Surrogate-model predictions

[estimated HSE06] zinc-blende InP (F-43m), chlorine in place of one phosphorus atom paired with substitutional tin on the indium sublattice: complex binding energy, Cl_P(0) + Sn_In(+1) → Cl_P–Sn_In(+1) = 0.51 eV
[estimated HSE06] polar orthorhombic HfO2 (Pca21), In on Hf's site next to N on O's site: binding energy at E_F = the conduction band's bottom = -0.18 eV
[estimated HSE06] h-BN, Mo substituting for B as a nearest neighbour of Na on the B sublattice: charge-conserving binding energy for Mo_B(+1) + Na_B(-1) → Mo_B–Na_B(0) = 2.74 eV
[ML-predicted HSE06] zinc-blende CdTe, Ge atom occupying a Cd site paired with Sr substituting for Cd: binding energy at E_F = the valence band's top = 0.16 eV